orthorhombic CdBeO2 (Cmc21, #36), migration of the Be vacancy, ion charge: 2, path: the easiest
functional: ML-HSE06 on a learned potential's paths
migration barrier: 1.90 eV

monoclinic Mn2Br3F (C2/m, #12), migration of the Mn vacancy, ion charge: 2, path: the easiest
functional: ML-r2SCAN+U on a learned potential's paths
migration barrier: 0.72 eV

rhombohedral Cd4IrO6 (R-3c, #167), Cd_i diffusion, path: the easiest
functional: ML-r2SCAN on a learned potential's paths
migration barrier: 0.29 eV

cubic In3AlO6 (Ia-3, #206), migration of the O vacancy, ion charge: -2, path: the easiest
functional: ML-r2SCAN on a learned potential's paths
migration barrier: 0.90 eV

orthorhombic antimony tritelluride (Sb2Te3) (Pnma, #62), migration of the Te vacancy, ion charge: -2, path: the easiest
functional: ML-r2SCAN+rVV10 on a learned potential's paths
migration barrier: 0.58 eV

Ni4InSb12 (Im-3), In migration by the vacancy mechanism, path: the easiest
functional: ML-r2SCAN on a learned potential's paths
migration barrier: 1.66 eV

cubic Y3LuO6 (Ia-3, #206), migration of the O vacancy, ion charge: -2, path: the easiest
functional: ML-r2SCAN on a learned potential's paths
migration barrier: 0.98 eV

orthorhombic zirconium monosilicide (ZrSi) (Pnma, #62), migration of the Si vacancy, path: the easiest
functional: ML-r2SCAN on a learned potential's paths
migration barrier: 0.93 eV

orthorhombic Sr5Sn2As6 (Pbam, #55), As_i diffusion, path: the easiest
functional: ML-r2SCAN+rVV10 on a learned potential's paths
migration barrier: 0.78 eV

monoclinic Ca3PdAu (P21/c, #14), migration of the Pd vacancy, path: the easiest
functional: ML-r2SCAN on a learned potential's paths
migration barrier: 1.27 eV

monoclinic KC4O2F2 (P2/c, #13), migration of the K vacancy, ion charge: 2, path: the easiest
functional: ML-r2SCAN on a learned potential's paths
migration barrier: 0.57 eV

tetragonal PdRh4 (I4/m, #87), migration of the Rh vacancy, path: the easiest
functional: ML-r2SCAN on a learned potential's paths
migration barrier: 1.64 eV

orthorhombic Y2PtAu3 (Pmm2, #25), migration of the Au vacancy, path: the easiest
functional: ML-r2SCAN on a learned potential's paths
migration barrier: 0.71 eV

orthorhombic PdTa2O6 (Immm, #71), migration of the Ta vacancy, ion charge: 1, path: the easiest
functional: ML-r2SCAN+rVV10 on a learned potential's paths
migration barrier: 3.15 eV

cubic K12Al2O5 (F-43m, #216), migration of the O vacancy, path: the easiest
functional: ML-r2SCAN on a learned potential's paths
migration barrier: 1.40 eV

hexagonal Ge5(AsO4)3F (P63/m, #176), migration of the F vacancy, ion charge: -1, path: the easiest
functional: ML-r2SCAN on a learned potential's paths
migration barrier: 0.88 eV

orthorhombic Ti6GaC4 (Pmmn, #59), migration of the Ga vacancy, path: the easiest
functional: ML-r2SCAN on a learned potential's paths
migration barrier: 1.86 eV

orthorhombic Li4Sr3P4 (Immm, #71), Sr_i diffusion, ion charge: 3, path: the easiest
functional: ML-r2SCAN on a learned potential's paths
migration barrier: 0.63 eV

Sr3Ca5 (P4mm), Sr migration by the interstitial mechanism, path: the easiest
functional: ML-r2SCAN on a learned potential's paths
migration barrier: 0.25 eV

trigonal Ga36AsN35 (P3m1, #156), As_i diffusion, ion charge: 2, path: the easiest
functional: ML-HSE06 on a learned potential's paths
migration barrier: 0.85 eV

trigonal BaBe3Si4O12 (P-3, #147), migration of the Ba vacancy, ion charge: 2, path: the easiest
functional: ML-HSE06 on a learned potential's paths
migration barrier: 2.51 eV

monoclinic Bi2O(CN2)2 (C2/c, #15), migration of the O vacancy, ion charge: -2, path: the easiest
functional: ML-HSE06 on a learned potential's paths
migration barrier: 1.11 eV

Mg3(BO3)2 (Pnnm), Mg migration by the vacancy mechanism, charge: 2, path: the easiest
functional: ML-r2SCAN+U on a learned potential's paths
migration barrier: 1.15 eV

tetragonal MgNi2O4 (P4122, #91), migration of the O vacancy, ion charge: -2, path: the easiest
functional: ML-r2SCAN on a learned potential's paths
migration barrier: 1.03 eV

In2SbP (P-4m2), In migration by the interstitial mechanism, path: the easiest
functional: ML-r2SCAN+rVV10 on a learned potential's paths
migration barrier: 0.58 eV

CsPuTeO6 (P-1), Te migration by the vacancy mechanism, charge: 3, path: the easiest
functional: ML-HSE06 on a learned potential's paths
migration barrier: 2.16 eV

triclinic HfZr3O8 (P1, #1), migration of the O vacancy, ion charge: -2, path: the easiest
functional: ML-HSE06 on a learned potential's paths
migration barrier: 0.62 eV

trigonal Ra5Sb4O15 (P-3m1, #164), migration of the O vacancy, ion charge: -2, path: the easiest
functional: ML-HSE06 on a learned potential's paths
migration barrier: 0.92 eV

orthorhombic Sn2Bi3 (Immm, #71), Bi_i diffusion, path: the easiest
functional: ML-r2SCAN+rVV10 on a learned potential's paths
migration barrier: 0.12 eV

monoclinic Sc2O(TeO3)2 (C2/c, #15), Te_i diffusion, ion charge: 1, path: the easiest
functional: ML-r2SCAN on a learned potential's paths
migration barrier: 0.70 eV

Ti7CrC8 (Fm-3m), C migration by the vacancy mechanism, path: the easiest
functional: ML-r2SCAN on a learned potential's paths
migration barrier: 3.49 eV

orthorhombic SrAc2O4 (Pnma, #62), migration of the O vacancy, ion charge: -2, path: the easiest
functional: ML-r2SCAN on a learned potential's paths
migration barrier: 0.40 eV